Task: estimate the ML-r2SCAN+rVV10 result for CsKAl (R3m).
Answer: density 1.94 g/cm³

Q: What does ML-DFT (r2SCAN) give for Ca₃Sn₂O₇ (I4/mmm)?
A: The density is 4.92 g/cm³.

Task: estimate the ML-DFT (r2SCAN) result for LaRh₃As (I4mm).
Answer: density 9.5 g/cm³

Q: What does ML-r2SCAN+U give for CsSrPuBr6 (P-31c)?
A: The density is 3.89 g/cm³.

Q: What does ML-DFT (r2SCAN) give for Hf₂Ru (P6₃/mmc)?
A: The density is 13.4 g/cm³.

Q: What does ML-DFT (r2SCAN) give for Ag₃RhZrO₅ (P6/mmm)?
A: The density is 7.09 g/cm³.

Task: estimate the ML-DFT (r2SCAN) result for Am₆IO₁₂ (R-3).
Answer: density 10.2 g/cm³

Task: estimate the ML-DFT (r2SCAN) result for CsRbCaH₄ (I4mm).
Answer: density 2.70 g/cm³